ML estimates for real and hypothetical materials

crystal	symmetry	functional	predicted band gap [eV]
CoF10NiSn2	Cm	ML-HSE	3.31
CoF4Na	P-1	ML-HSE	4.19